# Output of a DFT surrogate (not first-principles results)

At the ML-r2SCAN level, LaRu5P3 in Cmcm shows a spectral reflectance R(λ) at 450 nm of 51.3 %.